A fitted model's guesses (not simulated directly):

| Formula | Symmetry | Method | Result |
|---|---|---|---|
| Nb₅Te₄ | I4/m | ML-DFT-r2SCAN | plasma frequency 2.7 eV |
| In₃ScO₃ | P3 | ML-DFT-r2SCAN | plasma frequency 3.6 eV |
| RuIr₅CoAl₆Sc₆ | R3m | ML-DFT-r2SCAN | plasma frequency 2.6 eV |
| V₂Ta₅Zr₂As₂C₆ | I4/mmm | ML-DFT-r2SCAN | plasma frequency 3.6 eV |
| ScRh5Al4 | P4/mmm | ML-DFT-r2SCAN | plasma frequency 4.0 eV |
| Ta6PdTe | Cmcm | ML-DFT-r2SCAN | plasma frequency 2.9 eV |
| NiLuS₅ | Cmcm | ML-r²SCAN+rVV10 | plasma frequency 3.4 eV |
| La2CoAl6 | Fm-3m | ML-DFT-r2SCAN | plasma frequency 3.0 eV |
| Cu₃YLa | Ibam | ML-DFT-r2SCAN | plasma frequency 3.4 eV |
| HgHo₅Se₄ | Immm | ML-r²SCAN+rVV10 | plasma frequency 3.6 eV |
| Th4PdPt | P21/m | ML-DFT-r2SCAN | plasma frequency 3.0 eV |
| ordered HoGe₀.₂₅Si₀.₇₅ | Pmm2 | ML-DFT-r2SCAN | plasma frequency 3.8 eV |
| NiLaSb | I4₁md | ML-DFT-r2SCAN | plasma frequency 1.7 eV |
| MgCu2Si | Fm-3m | ML-DFT-r2SCAN | plasma frequency 6.7 eV |
| AuNi₂CuGa₂ | I4₁/amd | ML-r²SCAN+rVV10 | plasma frequency 6.0 eV |
| RhMn₂Ta₃ | P4/mmm | ML-DFT-r2SCAN | plasma frequency 4.0 eV |
| Zr₄BaB₆ | I4̄m2 | ML-DFT-r2SCAN | plasma frequency 2.9 eV |
| PbPdZr | C2/c | ML-DFT-r2SCAN | plasma frequency 1.6 eV |
| Fe₂LaGeC | Cmcm | ML-DFT-r2SCAN | plasma frequency 1.6 eV |
| Ba2Cu3Co4 | P21/c | ML-DFT-r2SCAN | plasma frequency 2.1 eV |
| CuAg₅Br₈ | I4̄ | ML-r²SCAN+U+rVV10 | plasma frequency 1.2 eV |
| Ca₄Mn₂Si₈NiRu₆ | F4̄3m | ML-DFT-r2SCAN | plasma frequency 2.3 eV |
| Ga₃Cu₇In₂ | P2/m | ML-DFT-r2SCAN | plasma frequency 6.2 eV |
| Al₃PdEr₂ | P6₃/mmc | ML-r²SCAN, from the Fermi surface | average plasma frequency ω_p 3.5 eV |
| Sn₃Pt₂Hf₃ | P6̄2m | ML-DFT-r2SCAN | plasma frequency 3.6 eV |
| MgZn₂La₈ | C2/m | ML-DFT-r2SCAN | plasma frequency 2.4 eV |
| Rh₄Ni₆GaIn₂Zn₅ | R3m | ML-DFT-r2SCAN | plasma frequency 4.5 eV |
| Sr4SnIn3 | P4/nmm | ML-DFT-r2SCAN | plasma frequency 4.0 eV |
| La4Co11Si5 | Fm-3m | ML-DFT-r2SCAN | plasma frequency 1.6 eV |
| AgPtLa₅ | P2₁/m | ML-DFT-r2SCAN | plasma frequency 2.0 eV |
| ordered NiGa₀.₂Al₀.₈ | P4/mmm | ML-DFT-r2SCAN | plasma frequency 6.7 eV |
| InNb₅ | Cmmm | ML-DFT-r2SCAN | plasma frequency 4.1 eV |